Approximate values: calculated results with some random noise added.

Approximate HSE06+SOC predicts the valence-band edge of GaAs0.0625Sb0.9375 above that of GaP0.125Sb0.875 for the junction between GaAsSb (93.75% Sb) and GaPSb (87.5% Sb) (substrate: GaSb(001)) to be 0.19 eV.
According to approximate HSE06, the pairing energy (positive means attraction) for neutral pair from neutral constituents for a pair made of S on the O site and a Li interstitial defect in monoclinic hafnium(IV) oxide (remark: some electrons of S_O–Li_i(0) may be the host's own; a level of S_O–Li_i may be missing) equals 0.14 eV.
Approximate r2SCAN puts the E_rel (lowest found at r = 4.6 Å, q = -2, zero at the nearest pair) for a pair made of N on the S site and Ta on the W site in tungstenite (tungsten(IV) sulfide) (P6_3/mmc) at about -0.49 eV.
For the AlN/GaN(0001) heterojunction, we find the approximate HSE06 valence-band edge of AlN above that of GaN to be about -0.4 eV.
For the impurity segregation energy from the bulk of Al substituting for Si in atomic plane 5 of the interface between amorphous Ti0.50(Si,Ge)0.50 and Si0.5Ge0.5 (site 1, coordinated by 2 Ge and 2 Si, sample 2), approximate r²SCAN (VASP, relaxed, k points: 4) yields -0.10 eV.
When a pair made of F on the O site and Sn on the Si site in alpha-quartz silicon(IV) oxide (P3_221) is treated with approximate PBE0, the E(0/+) - E_VBM is 3.79 eV.
For a system consisting of a pair made of S on the O site and Si on the Ga site in β-gallium sesquioxide (C2/m), the approximate r2SCAN E_rel (lowest found at r = 3.3 Å, q = +1, zero at the nearest pair) is about -0.5 eV.
With the approximate r²SCAN (VASP, on a learned potential's structure, mesh ang: 32) functional, the mean segregation energy ΔE_seg per point defect for the hydrogen-decorated Σ11(113) boundary in rhodium (interstitial site no. 1, supercell of 2 base cells) works out to about 0.32 eV.
Note on a pair made of S on the C site and an O interstitial defect in 4H-carborundum (remark: S_C–O_i(+2) is lower with its parts further apart): metastable E_CBM - E(+/2+) with approximate HSE06 is about 0.79 eV.
According to approximate r2SCAN, the mean segregation energy ΔE_seg per point defect for a Σ17(530) grain boundary in Mo with O in hole 1 equals about -2.31 eV.
Within the approximate HSE06+SOC approximation, the conduction-band edge of In0.6875Ga0.3125As above that of AlSb for the junction between AlSb and InGaAs (68.75% In) (substrate: AlP0.3125Sb0.6875(001)) takes the value about -0.90 eV.
Turning to interstitial Ga diffusion in hexagonal boron nitride (P6_3/mmc, q = +1), the approximate HSE06 ΔEm for migration in the (0 0 1) plane amounts to about 0.3 eV.
Estimated energy of segregation to the interface from within Al0.25Ga0.75As for interstitial Cu at the Al0.25Ga0.75As/GaAs(001) interface (1.56 × 10¹⁴ atoms per square centimeter) (approximate HSE06): -0.02 eV.
Turning to Si substituting for Ga or In at the In0.5Ga0.5As/InP(001) interface (1.43 × 10¹⁴ atoms per square centimeter) (remark: another sort of site lies lower), the approximate HSE06 relative energy E_rel at the indium site in the 1st atomic plane of InP (main interface site taken as zero) amounts to 0.0 eV.
With the approximate HSE06 functional, the E(-/0) - E_VBM for a pair made of Y on the Al site and a vacancy on the N sublattice in wurtzite aluminium nitride (P6_3mc) works out to about 4.73 eV.
Method: approximate HSE06; property: pairing energy (positive means attraction) for (Ca(Ga)–In(Ga)) (q = 0) formed from Ca(Ga) (q = 0) + In(Ga) (q = 0); structure: a pair made of Ca on the Ga site and In on the Ga site in beta-gallium sesquioxide (C2/m); value: about -0.12 eV.
Approximate r2SCAN | the Si0.5Ge0.5/Si(111) heterostructure with an interfacial Ge or Si atom replaced by Pb (1.95 × 10¹⁴ atoms per square centimeter) (remark: the alloy is an ordered stand-in) | energy of segregation to the interface from within Si0.5Ge0.5 | about -0.05 eV
The barrier to long-range migration in three dimensions obtained with approximate r2SCAN for migration of the Pt(Cu)–V(Cu) pair in fcc copper (Fm-3m) is about 1.1 eV.
